Answer: the room-temperature ML-estimated Debye temperature of CdCu2O4 is 419 K.